Estimates, from a fitted model

The standard ML-estimated room-temperature thermal conductivity of Sr3Ti1.8Fe0.2O6.75 is 4.42 W/(m K).
Datasheet — Mg2Ge0.34Si0.66
ML-estimated thermal conductivity ........ 10.5 W/(m K)
The ML-estimated thermal conductivity of As1 Pt1 is generally given as 12.1 W/(m K).
K1 P4 S12 Sm1 is described by an ML-estimated thermal conductivity of 1.83 W/(m K).
At ambient conditions the ML-estimated coefficient of thermal conductivity of KNaCl2 is 0.0306 W/(cm K).
The room-temperature ML-estimated thermal conductivity λ of Sc0.9Yb1.1Si2O7 is 15 W/(m K).
At room temperature, Bi1 Ge1 Te3 has an ML-estimated thermal conductivity of 0.76 W/(m K).
Ag2 Fe1 Ni2 exhibits an ML-estimated thermal conductivity κ of 54 W/(m K).